Task: estimate the ML-r2SCAN+rVV10 result for orthorhombic Nd₂Zr₃O₈Cl₂(101) (space group Pbcn) (from the bulk band edges) (remark: 4f levels left out).
Answer: CBM depth below vacuum 2.28 eV

Q: What does ML-hybrid DFT (HSE06) give for the (110) surface plane of monoclinic NaInF₃ (sodium indium fluoride) (space group C2/m) (from the bulk band edges)?
A: The CBM depth below vacuum is 2.61 eV.

Q: What does ML-hybrid DFT (HSE06) give for the (112) surface of CuCaSn2P4 (space group I-4) (from the bulk band edges)?
A: The CBM depth below vacuum is 3.89 eV.

Q: What does ML-r2SCAN+rVV10 give for monoclinic Cs₂GeSe₃(001) (space group C2/m) (from the bulk band edges)?
A: The CBM depth below vacuum is 2.73 eV.

Task: estimate the ML-hybrid DFT (HSE06) result for triclinic AgYP₂S₆(01-1) (space group P-1) (from the bulk band edges).
Answer: CBM depth below vacuum 3.64 eV

Task: estimate the ML-r2SCAN+rVV10 result for the (0001) surface of CaY2O4 (space group R-3m) (from the bulk band edges).
Answer: CBM depth below vacuum 1.22 eV

Task: estimate the ML-hybrid DFT (HSE06) result for the (10-11) surface of Ca2Ti7O16 (space group R-3) (from the bulk band edges).
Answer: CBM depth below vacuum 3.55 eV

Task: estimate the ML-r2SCAN+rVV10 result for the (101) surface plane of tetragonal Al₂SnSe (aluminum tin selenide) (space group I-42d) (from the bulk band edges).
Answer: CBM depth below vacuum 3.72 eV

Q: What does ML-DFT (r2SCAN) give for the (010) surface plane of monoclinic BaNbO₂(PO₄) (space group P2₁/c) (from the bulk band edges)?
A: The CBM depth below vacuum is 2.96 eV.

Task: estimate the ML-r2SCAN+rVV10 result for tetragonal AgInGeTe₄(100) (space group I-4) (from the bulk band edges).
Answer: CBM depth below vacuum 4.52 eV

Q: What does ML-DFT (r2SCAN) give for the (10-10) surface plane of hexagonal La₃SnAlS₇ (lanthanum tin aluminum sulfide) (space group P6₃) (from the bulk band edges)?
A: The CBM depth below vacuum is 3.28 eV.

Q: What does ML-DFT (r2SCAN) give for the (110) surface plane of monoclinic Al₂Ti₂O₇ (aluminum titanium oxide) (space group C2/m) (from the bulk band edges)?
A: The CBM depth below vacuum is 4.15 eV.

Task: estimate the ML-hybrid DFT (HSE06) result for the (111) surface of Cu3PO4 (space group P-43n) (from the bulk band edges).
Answer: CBM depth below vacuum 4.20 eV

Task: estimate the ML-hybrid DFT (HSE06) result for triclinic C₁₃H₁₀CdFSbO₅(011) (space group P-1) (from the bulk band edges).
Answer: CBM depth below vacuum 2.60 eV

Task: estimate the ML-hybrid DFT (HSE06) result for orthorhombic Cu₂FeSiS₄(010) (space group Pmn2₁) (from the bulk band edges).
Answer: CBM depth below vacuum 3.61 eV

Q: What does ML-DFT (r2SCAN) give for monoclinic NaY₂IO₆(100) (space group P2₁/c) (from the bulk band edges)?
A: The CBM depth below vacuum is 1.29 eV.

Q: What does ML-hybrid DFT (HSE06) give for monoclinic Cu₂CdSiO₄(11-1) (space group Pc) (from the bulk band edges)?
A: The CBM depth below vacuum is 4.15 eV.

Q: What does ML-hybrid DFT (HSE06) give for the (310) surface of Zn2Sn2SbP3 (space group C2) (from the bulk band edges)?
A: The CBM depth below vacuum is 4.01 eV.

Task: estimate the ML-hybrid DFT (HSE06) result for orthorhombic zinc silicon phosphide(110) (space group Pna2₁) (from the bulk band edges).
Answer: CBM depth below vacuum 3.67 eV

Q: What does ML-r2SCAN+rVV10 give for orthorhombic Sr₂FeSbS₅(100) (space group Pnma) (from the bulk band edges)?
A: The CBM depth below vacuum is 4.68 eV.

Q: What does ML-hybrid DFT (HSE06) give for orthorhombic KLiTl₃CrGa₅O₁₆(101) (space group Pna2₁) (from the bulk band edges)?
A: The CBM depth below vacuum is 4.68 eV.

Q: What does ML-hybrid DFT (HSE06) give for the (010) surface of Ga2HfMoO8 (space group Cmmm) (from the bulk band edges)?
A: The CBM depth below vacuum is 5.78 eV.

Q: What does ML-DFT (r2SCAN) give for the (10-11) surface of Ba3MgSb2O9 (space group P63/mmc) (from the bulk band edges)?
A: The CBM depth below vacuum is 1.23 eV.

Q: What does ML-DFT (r2SCAN) give for the (102) surface of Cs3K9Np8Pa4O36 (space group Pnma) (from the bulk band edges)?
A: The CBM depth below vacuum is 2.80 eV.

Task: estimate the ML-r2SCAN+rVV10 result for monoclinic Zn₂Sn₂SbN₃(011) (space group C2) (from the bulk band edges).
Answer: CBM depth below vacuum 4.56 eV

Q: What does ML-DFT (r2SCAN) give for the (010) surface of Gd2SiO4(TiO3) (space group P-1) (from the bulk band edges)?
A: The CBM depth below vacuum is 3.56 eV.

Task: estimate the ML-DFT (r2SCAN) result for hexagonal aluminum nitride(11-20) (space group P6₃mc) (from the bulk band edges).
Answer: CBM depth below vacuum 1.52 eV

Task: estimate the ML-hybrid DFT (HSE06) result for the (010) surface plane of monoclinic PbCdGaS₃ (lead cadmium gallium sulfide) (space group Cm) (from the bulk band edges).
Answer: CBM depth below vacuum 3.83 eV

Q: What does ML-hybrid DFT (HSE06) give for monoclinic SrZr(PO₄)₂(101) (space group C2/m) (from the bulk band edges)?
A: The CBM depth below vacuum is 2.67 eV.

Task: estimate the ML-DFT (r2SCAN) result for monoclinic NaCa₂Y₂AsS₄(110) (space group C2/m) (from the bulk band edges).
Answer: CBM depth below vacuum 3.17 eV

Task: estimate the ML-DFT (r2SCAN) result for the (100) surface of GaSbO4 (space group I41md) (from the bulk band edges).
Answer: CBM depth below vacuum 6.54 eV

Q: What does ML-DFT (r2SCAN) give for orthorhombic CaBiPO₅(011) (space group Pbca) (from the bulk band edges)?
A: The CBM depth below vacuum is 2.27 eV.